orthorhombic VB(010) deposited on cubic CsBr(110); ML-r2SCAN+rVV10 with HSE06 band edges (remark: this method failed a lab check); n-type SBH: 1.0 eV
P6/mmm HfB2(11-20) on R-3m Bi2Te2Se(0001); ML-r2SCAN+rVV10 with HSE06 band edges (remark: this method failed a lab check); n-type SBH: -0.7 eV
cubic CoSi$_2$(111) deposited on orthorhombic BaPdS$_2$(110); ML-r2SCAN+rVV10 with HSE06 band edges (remark: this method failed a lab check); n-type SBH: 0.3 eV
cubic RuAl(100) deposited on cubic La$_2$Zr$_2$O$_7$(110); ML-r2SCAN+rVV10 with HSE06 band edges (remark: this method failed a lab check); n-type SBH: 2.1 eV
trigonal TiSe$_2$(0001) deposited on tetragonal Ba$_4$As$_2$O(001); ML-r2SCAN+rVV10 with HSE06 band edges (remark: this method failed a lab check); n-type SBH: 1.1 eV
hexagonal WB$_2$(10-12) deposited on monoclinic ScNbO$_4$(010); ML-r2SCAN+rVV10 with HSE06 band edges (remark: this method failed a lab check); n-type SBH: 1.0 eV
hexagonal MoC(10-11) deposited on trigonal CaCd$_2$As$_2$(0001), fit 2; ML-r2SCAN+rVV10 with HSE06 band edges (remark: this method failed a lab check); n-type SBH: 0.2 eV
cubic Ta(110) deposited on cubic Gd$_2$Sn$_2$O$_7$(110); ML-r2SCAN+rVV10 with HSE06 band edges (remark: this method failed a lab check; 4f levels left out); n-type SBH: 0.8 eV